If I recall correctly, SeCl₆ has an ML-estimated Knoop hardness of 90 HV.